Output of a DFT surrogate for possibly hypothetical materials.

Q: What does ML-PBEsol give for Na2Y3Sc9O5 (P3m1, No. 156)?
A: The electrical resistivity at 300 K is 74 uOhm cm.

Q: What does ML-r2SCAN+rVV10 with HSE06 band edges give for Pm-3m K3AuO(110) on Fd-3m Si(110)?
A: The valence band offset ΔEv (positive if lower in Si) is -0.27 eV.